Estimates for ideal, clean interfaces

ZnRh2O4(111) (Fd-3m) on AlP(110) (F-43m) was studied in ML-estimated r2SCAN+rVV10, where its ideal work of separation equals 2.07 J m⁻².
Pbam Ca2SnO4(010) on R-3m YOF(0001) was studied in ML-estimated r2SCAN+rVV10, where its ideal work of separation equals 0.94 J m⁻².
I-4 Ni3P(110) on P42/mnm TiO2(110) was studied in ML-estimated r2SCAN+rVV10 (remark: this method failed a lab check: work of separation), where its ideal work of separation equals 0.75 J m⁻².
Within ML-estimated r2SCAN+rVV10, YGe(010) (Cmcm) on InAs(110) (F-43m) (remark: this method failed a lab check: work of separation) is found to have an ideal work of separation of 1.39 J m⁻².
W(111) (Im-3m) on Sr3P4(010) (Fdd2) was studied in ML-estimated r2SCAN+rVV10 (remark: this method failed a lab check: work of separation), where its ideal work of separation equals 2.16 J m⁻².
TbMg(100) (Pm-3m) on NiO(100) (Fm-3m) was studied in ML-estimated r2SCAN+rVV10 (remark: this method failed a lab check: work of separation), where its ideal work of separation equals 2.14 J m⁻².
Within ML-estimated r2SCAN+rVV10, Pa-3 PdAs2(100) on Fm-3m Pd(110) is found to have an ideal work of separation of 3 J m⁻².
Within ML-estimated r2SCAN+rVV10, Fm-3m Co2MnSn(111) on P213 CoSi(111) is found to have an ideal work of separation of 4.46 J m⁻².
SrGa4(101) (I4/mmm) on Sn(101) (I4_1/amd) was studied in ML-estimated r2SCAN+rVV10, where its ideal work of separation equals 1.19 J m⁻².
P63/mmc Zr3Al3C5(0001) on Fm-3m RbBr(100) was studied in ML-estimated r2SCAN+rVV10 (remark: this method failed a lab check: work of separation), where its ideal work of separation equals 0.36 J m⁻².
CuInSe2(101) (I-42d) on Bi2Se3(0001) (R-3m) was studied in ML-estimated r2SCAN+rVV10, where its ideal work of separation equals 0.22 J m⁻².
Within ML-estimated r2SCAN+rVV10, Pm-3m VTc(100) on P63/mmc Tl(0001) is found to have an ideal work of separation of 2.43 J m⁻².
Ta5B6(010) (Cmmm) on Hf3AlN(021) (Cmcm) was studied in ML-estimated r2SCAN+rVV10, where its ideal work of separation equals 5.27 J m⁻².
TmMg(110) (Pm-3m) on Mg2Sn(110) (Fm-3m) was studied in ML-estimated r2SCAN+rVV10 (remark: this method failed a lab check: work of separation), where its ideal work of separation equals 1.69 J m⁻².
Within ML-estimated r2SCAN+rVV10, FeAs2(010) (Pnnm) on CaPdF6(11-20) (R-3) is found to have an ideal work of separation of 1.9 J m⁻².
YSe(100) (Fm-3m) on Pt2Si3(10-10) (P6_3/mmc) was studied in ML-estimated r2SCAN+rVV10, where its ideal work of separation equals 1.75 J m⁻².